# A fitted model's guesses for possibly hypothetical materials

We ran ML-r²SCAN+rVV10 on amorphous B0.5Si0.35Al0.15O0.927N0.499 (remark: a learned potential made the glass) and found that its energy of formation ΔE_f is -2.1 eV/atom.